At the ML-r²SCAN+rVV10 level, Re(0001)/IrO2(110) (remark: this method failed a lab check) shows a work of interfacial separation per unit area of 3.25 J/m2. According to ML-r²SCAN+rVV10, Ru(0001)/LaScO3(010) (remark: this method failed a lab check) has a work of interfacial separation per unit area of 1.50 J/m2. According to ML-r²SCAN+rVV10, Hf(0001) on V-ended V2AlC(0001) (211 MAX structure) (remark: this method failed a lab check) has a work of interfacial separation per unit area of 4.55 J/m2. At the ML-r²SCAN+rVV10 level, Mo(110)/NaCl(110) (remark: this method failed a lab check) shows a work of interfacial separation per unit area of 0.67 J/m2. At the ML-r²SCAN+rVV10 level, Tl(0001)/LaOCl(001) (remark: this method failed a lab check) shows a work of interfacial separation per unit area of 0.29 J/m2. At the ML-r²SCAN+rVV10 level, Bi(0001)/B-terminated Ta2B(001) (remark: this method failed a lab check) shows a work of interfacial separation per unit area of 1.30 J/m2. According to ML-r²SCAN+rVV10, Pt(001)/ZnO(10−10) (remark: this method failed a lab check) has a work of interfacial separation per unit area of 1.93 J/m2. According to ML-r²SCAN+rVV10, Cd(0001) on Mg2SiO4(100) (olivine structure) (remark: this method failed a lab check) has a work of interfacial separation per unit area of 0.69 J/m2. According to ML-r²SCAN+rVV10, Ru(0001)/Ta-terminated Ta2B(001) (remark: this method failed a lab check) has a work of interfacial separation per unit area of 5.88 J/m2. At the ML-r²SCAN+rVV10 level, CuAu(101) on CaO(001) (rock salt structure) (remark: this method failed a lab check) shows a work of interfacial separation per unit area of 0.86 J/m2. At the ML-r²SCAN+rVV10 level, CuAu(101)/LiCl(001) (remark: this method failed a lab check) shows a work of interfacial separation per unit area of 0.40 J/m2. According to ML-r²SCAN+rVV10, Bi(0001)/Y-terminated YB2(0001) (remark: this method failed a lab check) has a work of interfacial separation per unit area of 1.35 J/m2. According to ML-r²SCAN+rVV10, Ag(111) on YPO4(100) (zircon structure) (remark: this method failed a lab check) has a work of interfacial separation per unit area of 0.62 J/m2. At the ML-r²SCAN+rVV10 level, Cu(001)/Bi2O3(010) (remark: this method failed a lab check) shows a work of interfacial separation per unit area of 0.81 J/m2. At the ML-r²SCAN+rVV10 level, Tl(0001)/CaTiO3(100) (remark: this method failed a lab check) shows a work of interfacial separation per unit area of 0.52 J/m2. At the ML-r²SCAN+rVV10 level, Cu3Au(111)/Al-terminated LiAlO2(101) (remark: this method failed a lab check) shows a work of interfacial separation per unit area of 1.23 J/m2. At the ML-r²SCAN+rVV10 level, Mg(0001) on TiO2-ended SrTiO3(001) (cubic perovskite structure) (remark: this method failed a lab check) shows a work of interfacial separation per unit area of 1.32 J/m2. At the ML-r²SCAN+rVV10 level, Au(001)/TiN(001) (remark: this method failed a lab check) shows a work of interfacial separation per unit area of 1.80 J/m2. According to ML-r²SCAN+rVV10, Ru(0001)/WSi2(001) (remark: this method failed a lab check) has a work of interfacial separation per unit area of 4.89 J/m2. According to ML-r²SCAN+rVV10, NiAl(110)/LaGaO3(100) (remark: this method failed a lab check) has a work of interfacial separation per unit area of 1.51 J/m2. According to ML-r²SCAN+rVV10, Be(0001)/Ti2N(110) (remark: this method failed a lab check) has a work of interfacial separation per unit area of 3.19 J/m2. According to ML-r²SCAN+rVV10, Ba(110) on CeO2(111) (fluorite structure) (remark: this method failed a lab check) has a work of interfacial separation per unit area of 1.63 J/m2. At the ML-r²SCAN+rVV10 level, Cu(001)/B-terminated AlB2(0001) (remark: this method failed a lab check) shows a work of interfacial separation per unit area of 3.43 J/m2. At the ML-r²SCAN+rVV10 level, Rh(001)/Y2SiO5(−111) (remark: this method failed a lab check) shows a work of interfacial separation per unit area of 1.44 J/m2.